Output of a DFT surrogate for known or invented materials (not calculations)

According to ML-DFT-r2SCAN, CaAlSi<sub>5</sub>O<sub>2</sub>N<sub>7</sub> in P1 has a cohesive energy including spin-orbit coupling of 6.1 eV/atom.
At the ML-r2SCAN+rVV10 level, VPd<sub>2</sub>Cu in Pmmm shows a DOS at the Fermi level of 0.6 per eV per atom.